ML estimates (not first-principles results).

formula	symmetry	functional	interband ε2 (0.75 eV)
Ca3Y3InAg2	P4mm	ML-r2SCAN	44.4